Estimates, from a fitted model

Columns: ML-estimated formation enthalpy [eV per atom]; ML-estimated bulk modulus [GPa]; ML-estimated thermal conductivity [W m⁻¹ K⁻¹]; ML-estimated Debye temperature Θ_D [K]; ML-estimated microhardness [HV]
Li5Ta2Re3O18 = -2.2 56 1.8 352 479
NbZn = -0.16 147 29 390 410
Ag8S2HgI6 = -0.27 30.0 0.16 112 59
Cl2Mn2O7 = -0.75 21.0 3.0 271 278
Ga4CO4 = -1.7 110 9 450 968
SrMg2S3 = -2.0 64 3.5 414 304
In6Ni7Se4 = -0.34 73 11 237 311
Er5P3 = -1.4 86 7.7 271 478
Y3Nb2S14 = -1.4 47.8 2.4 295 327
KCuBr3 = -1.1 15.2 0.72 140 74
LiMgHg6Sb5 = -0.12 45.2 1.5 131 125
Mg3Cd2H6S3Cl10 = -1.2 20.4 1.1 228 99
SrCa2Br6 = -2.4 21.1 1.0 170 54
LiTbTe2 = -1.5 33.6 1.4 200 158
Al4SiO4 = -2.5 114 7.2 634 1090
La3Mg6NbH26 = -0.34 52 3.3 518 350